Estimated by a model fitted to DFT

According to surrogate r2SCAN+rVV10, Fm-3m NbC(100) on I4/mmm SnF4(001) (remark: this method failed a lab check: work of separation) has an ideal work of separation of 0.8 J/m2.
According to surrogate r2SCAN+rVV10, Fe(111) on top of ScTe(10-10) has an ideal work of separation of 2 J/m2.